Machine-learning estimates for real and hypothetical materials.

C10H8PN3O2 (P-1) by ML-r2SCAN+rVV10 => mean sound speed 2.19 km/s